AlMg$_{8}$ [I4/mmm] was studied in ML-r²SCAN, where its ρλ product along the best axis equals 10 ×10⁻¹⁶ Ω m². DyNbN$_{2}$ [Pnma] was studied in ML-r²SCAN, where its lowest-energy plasmon equals 16 eV.